1. ZrRhP (P-62m): ML-PBEsol bulk elastic modulus 213 GPa